These calculated values have been blurred a little, so none is exact

A defect pair of Zr replacing Al and C replacing O in α-Al2O3 (R-3c) was studied in approximate HSE06 (remark: C_O–Zr_Al(+7) has rearranged away from the named sites; C_O–Zr_Al(+7) may not be converged; the host may rearrange around C_O–Zr_Al(+7); C_O(+6) may not be converged), where its binding energy (positive if they attract) (Fermi level at the valence band's top) equals -2.61 eV.

Within approximate HSE06, a defect pair of substitutional Sn and substitutional Au in Si is found to have a transition level above valence band (0/-1) of 0.79 eV.

Cu on Ga's site next to interstitial H in zinc-blende GaAs (F-43m) was studied in approximate HSE06, where its binding energy (positive if they attract) (Cu_Ga(-1) + H_i(+1) → Cu_Ga–H_i(0)) equals 1.3 eV.

A defect pair of H in an interstitial position and H in an interstitial position in hexagonal BN was studied in approximate HSE06, where its binding energy (positive if they attract) (H_i(-1) + H_i(-1) → H_i–H_i(-2)) equals -0.91 eV.